Estimates for ideal, clean interfaces

* R-3m molybdenum diboride (10-14) grown on Im-3m tungsten(100): estimated r2SCAN+rVV10 W_sep 4.71 J/m²
* P6/mmm yttrium disilicide (10-11) grown on P31c silicon nitride (10-10): estimated r2SCAN+rVV10 (remark: this method failed a lab check: work of separation) W_sep 1.86 J/m²